Ba4CaTeO8 (space group Cmmm)
functional: ML-r2SCAN meta-GGA
mean linear thermal expansion at 300 K: 12 ppm/K

Sc15MgC8 (space group P3m1)
functional: ML-r2SCAN, quasi-harmonic to first order
mean linear thermal expansion at 300 K by r2SCAN: 8 10⁻⁶/K

ThPdBi2 (space group P4/nmm)
functional: ML-r2SCAN, quasi-harmonic to first order
mean linear thermal expansion at 300 K by r2SCAN: 15 10⁻⁶/K

Ca2Bi (space group I4/mmm)
functional: ML-r2SCAN meta-GGA
mean linear thermal expansion at 300 K: 19 ppm/K

strontium difluoride (space group Fm-3m)
functional: ML-r2SCAN meta-GGA
mean linear thermal expansion at 300 K: 18 ppm/K

YFeNi4Ge3 (space group R-3m)
functional: ML-r2SCAN meta-GGA
mean linear thermal expansion at 300 K: 14 ppm/K

NaMgMnCuSe3 (space group P-1)
functional: ML-r2SCAN+rVV10, quasi-harmonic to first order
mean linear thermal expansion at 300 K by r2SCAN: 19 10⁻⁶/K

GdBe6Ge4 (space group R-3m)
functional: ML-r2SCAN, quasi-harmonic to first order
mean linear thermal expansion at 300 K by r2SCAN: 12 10⁻⁶/K

CrCa (space group P-6m2)
functional: ML-r2SCAN meta-GGA
mean linear thermal expansion at 300 K: 17 ppm/K

C11H12Cl2N2OS2 (space group P-1)
functional: ML-r2SCAN meta-GGA
mean linear thermal expansion at 300 K: 24 ppm/K

YMo4N5 (space group Pmma)
functional: ML-r2SCAN, quasi-harmonic to first order
mean linear thermal expansion at 300 K by r2SCAN: 6 10⁻⁶/K

MgTiHgPbS5 (space group Pc)
functional: ML-r2SCAN+rVV10
mean linear thermal expansion at 300 K: 10 ppm/K

SrPdY3 (space group I4mm)
functional: ML-r2SCAN meta-GGA
mean linear thermal expansion at 300 K: 12 ppm/K

La5TaGaNiO15 (space group I4/mcm)
functional: ML-r2SCAN, quasi-harmonic to first order
mean linear thermal expansion at 300 K by r2SCAN: 9 10⁻⁶/K

nickel monosilicide (space group Pmm2)
functional: ML-r2SCAN meta-GGA
mean linear thermal expansion at 300 K: 10 ppm/K

SiInO3 (space group Pm-3m)
functional: ML-r2SCAN, quasi-harmonic to first order
mean linear thermal expansion at 300 K by r2SCAN: 10 10⁻⁶/K

Fe4NiGa2 (space group R-3m)
functional: ML-r2SCAN, quasi-harmonic to first order
mean linear thermal expansion at 300 K by r2SCAN: 15 10⁻⁶/K

Ca3Ge2P4 (space group P21/c)
functional: ML-r2SCAN, quasi-harmonic to first order
mean linear thermal expansion at 300 K by r2SCAN: 12 10⁻⁶/K

ScIn7O12 (space group R3)
functional: ML-r2SCAN, quasi-harmonic to first order
mean linear thermal expansion at 300 K by r2SCAN: 6 10⁻⁶/K

SrMgMn3SnB6 (space group Cmmm)
functional: ML-r2SCAN meta-GGA
mean linear thermal expansion at 300 K: 11 ppm/K

Sc3V3Pb4O18 (space group P-1)
functional: ML-r2SCAN meta-GGA
mean linear thermal expansion at 300 K: 7 ppm/K

La4MnOTe6 (space group P63mc)
functional: ML-r2SCAN meta-GGA
mean linear thermal expansion at 300 K: 15 ppm/K

Eu2Ru2O7 (space group Fd-3m)
functional: ML-r2SCAN meta-GGA
mean linear thermal expansion at 300 K: 8 ppm/K

Fe4PdO5 (space group P42/m)
functional: ML-r2SCAN, quasi-harmonic to first order
mean linear thermal expansion at 300 K by r2SCAN: 6 10⁻⁶/K

ZrTi2S6 (space group P-31m)
functional: ML-r2SCAN+rVV10, quasi-harmonic to first order
mean linear thermal expansion at 300 K by r2SCAN: 17 10⁻⁶/K

LaScC2 (space group Pm)
functional: ML-r2SCAN meta-GGA
mean linear thermal expansion at 300 K: 8 ppm/K

Zn4TeSe3 (space group R3m)
functional: ML-r2SCAN+rVV10
mean linear thermal expansion at 300 K: 8 ppm/K

Y2VO5 (space group C2/c)
functional: ML-r2SCAN, quasi-harmonic to first order
mean linear thermal expansion at 300 K by r2SCAN: 6 10⁻⁶/K

SrNdCo3 (space group Cmc21)
functional: ML-r2SCAN, quasi-harmonic to first order
mean linear thermal expansion at 300 K by r2SCAN: 13 10⁻⁶/K

chalcopyrite GaAlP2
functional: ML-r2SCAN+rVV10
mean linear thermal expansion at 300 K: 4 ppm/K

ZnInRu2 (space group P-3m1)
functional: ML-r2SCAN, quasi-harmonic to first order
mean linear thermal expansion at 300 K by r2SCAN: 12 10⁻⁶/K

MgP2Se4 (space group I-4)
functional: ML-r2SCAN+rVV10
mean linear thermal expansion at 300 K: 13 ppm/K